* Ti2TaBi in P4/mmm: ML-r2SCAN color coordinate L* 77.8
* Zn2In in P6_3/mmc: ML-r2SCAN color coordinate L* 95.4
* SrNiAl3 in Pm-3m: ML-r2SCAN color coordinate L* 78.3
* MnInCr4Hf8 in F-43m: ML-r2SCAN color coordinate L* 76.6
* V2ZnGe in Fm-3m: ML-r2SCAN color coordinate L* 77.1
* PtAsSb4 in P2/m: ML-r2SCAN+rVV10 color coordinate L* 83.6
* MgPt3Ga in P4/nmm: ML-r2SCAN color coordinate L* 82.1
* YZr2Cu2FAl3 in Amm2: ML-r2SCAN color coordinate L* 77.7
* Ba8InCuAgBiN2 in P4/mmm: ML-r2SCAN+rVV10 color coordinate L* 65.0
* Y3Pd2Al9 in Immm: ML-r2SCAN color coordinate L* 80.1
* W5Ni6Pt in Immm: ML-r2SCAN color coordinate L* 82.1
* Fe2Ge4Mo6Ru3Au3 in Cmcm: ML-r2SCAN color coordinate L* 81.1
* AgY2Te3S in Fddd: ML-r2SCAN+rVV10 color coordinate L* 61.3
* Nb2VPd9Pt12 in Cm: ML-r2SCAN color coordinate L* 85.8
* GaSi3Ni8Sn6Ge4 in Immm: ML-r2SCAN color coordinate L* 80.2
* Ca3Zr3Al2Ru2 in P-1: ML-r2SCAN color coordinate L* 76.3